Neural-network predictions (not first-principles results):

Q: What does ML-r²SCAN with hybrid band edges give for the amorphous Ca2Ga2O5–1L-MoS2 interface (remark: a learned potential made the glass; this method failed a lab check)?
A: The ΔEc (Ca2Ga2O5 relative to MoS2) is 2.3 eV.

Task: estimate the ML-r²SCAN+rVV10 with HSE06 band edges result for AgMg(110)/SnO2(110).
Answer: Ec − EF at the interface -0.4 eV

Task: estimate the ML-r2SCAN meta-GGA result for crystalline ScV on amorphous HfO2 (remark: a learned potential made the glass).
Answer: unrelaxed work of adhesion 4.3 J/m^2

Q: What does ML-GW (G0W0 from r²SCAN) give for AgSbN2S6 in P-1?
A: The estimated Eg is 2.0 eV.

Task: estimate the ML-DD-RSH-CAM result for an O interstitial in Pr2(HPO3)3·H2O in P21/c (remark: further charges may be stable; 4f levels left out).
Answer: (0/-) CTL above the VBM 4.8 eV

Task: estimate the ML-r²SCAN+rVV10 with HSE06 band edges result for InVO4(010) on top of Si(100).
Answer: ΔEv (InVO4 relative to Si) -3.0 eV

Task: estimate the ML-r²SCAN+rVV10 with HSE06 band edges result for SrAl4O7(001) on top of AgGaTe2(101).
Answer: ΔEv (SrAl4O7 relative to AgGaTe2) -2.8 eV

Task: estimate the ML-r²SCAN+rVV10 result for the Ni(110)/1L-MoTe2 junction.
Answer: rigid work of separation 1.5 J/m^2